Surrogate-model predictions

WTe₂(001) on a rhombohedral GeTe(112̄0) substrate was studied in ML-estimated r²SCAN+rVV10 (remark: this method failed a lab check: work of separation), where its work of separation equals 0.3 J/m².
Ag(111) on a LaCd(111) substrate was studied in ML-estimated r²SCAN+rVV10, where its work of separation equals 2.1 J/m².
PdHg(110) on a RbLaO₂(0001) substrate was studied in ML-estimated r²SCAN+rVV10 (remark: this method failed a lab check: work of separation), where its work of separation equals 0.4 J/m².
Ru(101̄0) on a Ti₂AlC(0001) substrate was studied in ML-estimated r²SCAN+rVV10, where its work of separation equals 5.9 J/m².
MnPd(110) on a BiF₃(101) substrate was studied in ML-estimated r²SCAN+rVV10 (remark: this method failed a lab check: work of separation), where its work of separation equals 1.2 J/m².
VIr₃(111) on a Nb₂GaC(0001) substrate was studied in ML-estimated r²SCAN+rVV10, where its work of separation equals 5.9 J/m².
Ni₃B(010) on a TiRu(110) substrate was studied in ML-estimated r²SCAN+rVV10, where its work of separation equals 5 J/m².
Within ML-estimated r²SCAN+rVV10, Ta₄AlC₃(0001) on a rhombohedral InSe(0001) substrate (remark: this method failed a lab check: work of separation) is found to have a work of separation of 1.6 J/m².
Within ML-estimated r²SCAN+rVV10, a film of CuAu(101) on BaO-ended BaTiO₃(001) (remark: this method failed a lab check: a work of adhesion's change between two substrates) is found to have a work of separation of 0.7 J/m².
Pb(100) on a KMgF₃(100) substrate was studied in ML-estimated r²SCAN+rVV10 (remark: this method failed a lab check: work of separation), where its work of separation equals 0.3 J/m².
Within ML-estimated r²SCAN+rVV10, Rh(111) on a MnTiO₃(0001) substrate (remark: this method failed a lab check: work of separation) is found to have a work of separation of 1.4 J/m².
Within ML-estimated r²SCAN+rVV10, Pm-3m TiRu(100) on Pnma PbCl2(100) (remark: this method failed a lab check: work of separation) is found to have a work of separation of 1.8 J/m².